Calculated results with some random noise added

## baddeleyite-type HfO2, Si on Hf's site next to Sr on Hf's site
approximate HSE06 results
remark: some electrons of Si_Hf–Sr_Hf(-4) may be the host's own; some electrons of Si_Hf(-2) may be the host's own
binding energy for E_F pinned at the conduction band's bottom: -0.56 eV

## w-AlN, Be-on-Al substitution with a single Ge atom replacing Al as its nearest neighbour
approximate HSE06 results
binding energy for Be_Al(-1) + Ge_Al(+1) → Be_Al–Ge_Al(0): 0.78 eV

## wurtzite GaN, one H atom in an interstitial position next to Sc occupying one Ga site
approximate HSE06 results
binding energy (positive if they attract) (between neutral defects): 0.23 eV